Values estimated by a neural network for known or invented materials:

formula  symmetry  theory  vibrational Helmholtz free energy at 50 K [meV/atom]
Li5Ce5Si4N12  P-4b2  ML-r2SCAN  78
YTmIn2O8  P21/c  ML-r2SCAN  63
KYSnS4  P21  ML-r2SCAN+rVV10  34
MgInF5  C2/c  ML-r2SCAN  53
(CH6N3)(GaF4)  R3m  ML-r2SCAN+rVV10  184
Sr2Sn2Te9As10  C2/c  ML-r2SCAN+rVV10  20
C15H10O6Zn  P2/c  ML-r2SCAN  193
Ba2AgTaN6  P1  ML-r2SCAN  64
MgP2O6  C2/m  ML-r2SCAN+U  101
BaHfNb2P2O13  P-3m1  ML-r2SCAN  80
Ta3VS6  P6322  ML-r2SCAN  49
Ca2EuTe3  P2/c  ML-r2SCAN+rVV10  20